Estimates for ideal, clean interfaces

Formula	Functional	Remark	Work of separation [J/m2]
Im-3m W(100) on P63/mmc Ta2GaC(0001)	ML-estimated r2SCAN+rVV10	-	5.62
hexagonal YSi2(10-11)/orthorhombic Ni2Ge(100) interface	ML-estimated r2SCAN+rVV10	-	2.44
rhombohedral Ge4As2Te7(0001)/rhombohedral YI3(0001) interface	ML-estimated r2SCAN+rVV10	-	0.22
cubic Co2MnGe(100)/tetragonal Pt3Ge(101) interface	ML-estimated r2SCAN+rVV10	-	3.89
tetragonal CoPt(101)/tetragonal BaWO4(101) interface	ML-estimated r2SCAN+rVV10	this method failed a lab check: work of separation	0.53
Pm-3m YMg(100) on Fd-3m La2Sn2O7(100)	ML-estimated r2SCAN+rVV10	this method failed a lab check: work of separation	3.65
cubic BeSe(110)/monoclinic Ga2O3(100) interface	ML-estimated r2SCAN+rVV10	-	0.28
Ir(111)/Ca-terminated orthorhombic perovskite-type CaTiO3(010) interface	ML-estimated r2SCAN+rVV10	this method failed a lab check: a work of adhesion's change between two substrates	1.22
trigonal SrMg2As2(0001)/rhombohedral NiTiO3(0001) interface	ML-estimated r2SCAN+rVV10	-	1.67
tetragonal Zr3Te(100)/orthorhombic HfSi2(010) interface	ML-estimated r2SCAN+rVV10	-	3.51
I23 Bi12GeO20(100) on P4/mmm TlAlF4(001)	ML-estimated r2SCAN+rVV10	-	0.42
cubic PdGa(110)/cubic Bi12GeO20(110) interface	ML-estimated r2SCAN+rVV10	this method failed a lab check: work of separation	1.14
P6422 TaSi2(0001) on Fm-3m NaH(100)	ML-estimated r2SCAN+rVV10	this method failed a lab check: work of separation	1.26
hexagonal V2GaC(0001)/TiSi2(010) [Cmcm] interface	ML-estimated r2SCAN+rVV10	-	4.96
orthorhombic Hf3AlN(001)/orthorhombic Pd3B(010) interface	ML-estimated r2SCAN+rVV10	-	3.92
tetragonal Hf3Ge(100)/tetragonal Mo2B(001) interface	ML-estimated r2SCAN+rVV10	-	4.31
hexagonal WC(10-11)/cubic LaH2(111) interface	ML-estimated r2SCAN+rVV10	-	2.51
Pnma TiSi(001) on P2/c ScNbO4(11-1)	ML-estimated r2SCAN+rVV10	this method failed a lab check: work of separation	1.71
GaSe(0001) [P-6m2]/trigonal Ba5Ta4O15(0001) interface	ML-estimated r2SCAN+rVV10	-	0.29
Cmcm HfTe5(021) on P63/mmc Mo2GaC(0001)	ML-estimated r2SCAN+rVV10	-	2.49
monoclinic Sc2Si2O7(110)/cubic AgBr(111) interface	ML-estimated r2SCAN+rVV10	-	0.4
tetragonal MgSb2O6(001)/orthorhombic Cs2S(100) interface	ML-estimated r2SCAN+rVV10	-	0.8
trigonal Ti2O(01-11)/trigonal SiTe2(01-11) interface	ML-estimated r2SCAN+rVV10	-	2.34
Fm-3m Ag(111) on Pnma LaYO3(110)	ML-estimated r2SCAN+rVV10	this method failed a lab check: work of separation	0.77